Surrogate-model predictions

spinel ZnRh₂O₄(100) deposited on tetragonal AcOBr(001)
functional: surrogate r2SCAN+rVV10
interface separation energy: 1.29 J/m2

Ba(110)/TaB(101)
functional: surrogate r2SCAN+rVV10
remark: this method has passed no lab check, and failed one on pairs that react
work of interfacial separation per unit area: 1.75 J/m2

bcc Cr(100) deposited on half-Heusler ZrCoBi(100)
functional: surrogate r2SCAN+rVV10
remark: this method failed a lab check: work of separation
interface separation energy: 2.3 J/m2

hexagonal NbB₂(0001) deposited on orthorhombic LaRh(111)
functional: surrogate r2SCAN+rVV10
interface separation energy: 3.42 J/m2

L12 ThRh₃(100) deposited on β-Mo₂N(100)
functional: surrogate r2SCAN+rVV10
interface separation energy: 5.11 J/m2

P6422 TaSi2(0001) on F-43m CdSe(111)A
functional: surrogate r2SCAN+rVV10
remark: this method failed a lab check: work of separation
interface separation energy: 1.23 J/m2

hexagonal TaB₂(10-11) deposited on hexagonal Ni₃N(10-11)
functional: surrogate r2SCAN+rVV10
interface separation energy: 4.41 J/m2

rhombohedral CaCN₂(01-12) deposited on tetragonal SrAu₂O₄(112)
functional: surrogate r2SCAN+rVV10
interface separation energy: 0.96 J/m2

Fm-3m Co2MnSi(110) on P21/c Pt5Se4(001)
functional: surrogate r2SCAN+rVV10
interface separation energy: 2.03 J/m2

tetragonal BaS₃(101) deposited on α-Mg₃Sb₂(10-11)
functional: surrogate r2SCAN+rVV10
interface separation energy: 0.64 J/m2

Im-3m Li(100) on Fm-3m Co(100)
functional: surrogate r2SCAN+rVV10
interface separation energy: 2.38 J/m2

monoclinic ZnSiO₃(100) deposited on orthorhombic BaCO₃(100)
functional: surrogate r2SCAN+rVV10
interface separation energy: 0.98 J/m2

antifluorite Ir₂P(110) deposited on cubic ZrMo₂(110)
functional: surrogate r2SCAN+rVV10
interface separation energy: 5.31 J/m2

tetragonal Y₂BiO₂(001) deposited on orthorhombic PtGe₂(110)
functional: surrogate r2SCAN+rVV10
interface separation energy: 2.32 J/m2

L12 VRh₃(100) deposited on monoclinic SrAl₄O₇(110)
functional: surrogate r2SCAN+rVV10
remark: this method failed a lab check: work of separation
interface separation energy: 2.13 J/m2

Im-3m Cs(110) on Fm-3m Li2Te(111)
functional: surrogate r2SCAN+rVV10
remark: this method failed a lab check: work of separation
interface separation energy: 0.31 J/m2

tetragonal Mo₂B(101) deposited on SiC(110) (F-43m)
functional: surrogate r2SCAN+rVV10
remark: this method failed a lab check: work of separation
interface separation energy: 4.25 J/m2

cubic LaRh₂(111) deposited on β-MoTe₂(001)
functional: surrogate r2SCAN+rVV10
interface separation energy: 1.52 J/m2

α-Ti₃AlC₂(0001) deposited on cubic CoGa(110)
functional: surrogate r2SCAN+rVV10
interface separation energy: 4.36 J/m2

zinc-blende ZnTe(100) deposited on trigonal CaMg₂N₂(0001)
functional: surrogate r2SCAN+rVV10
interface separation energy: 0.92 J/m2

hexagonal NbAu₂(11-20) deposited on tetragonal CoSn₂(100)
functional: surrogate r2SCAN+rVV10
interface separation energy: 2.36 J/m2

cubic Mo₃Ge(100) deposited on tetragonal PtS(101)
functional: surrogate r2SCAN+rVV10
remark: this method failed a lab check: work of separation
interface separation energy: 2.84 J/m2

tetragonal TiAlN₂(001) [rock salt (100)] deposited on tetragonal SnO(001)
functional: surrogate r2SCAN+rVV10
remark: this method failed a lab check: work of separation
interface separation energy: 0.8 J/m2

hexagonal V₂AlC(10-10) deposited on hexagonal MoC(10-11)
functional: surrogate r2SCAN+rVV10
interface separation energy: 2.75 J/m2